Calculated results with some random noise added

4H-carborundum [No. 186], (As_Si + S_C) complex by approximate DFT-HSE06 => binding energy (energy released on pairing) for As_Si⁺ + S_C⁺ ⇌ (As_Si-S_C)²⁺ -0.38 eV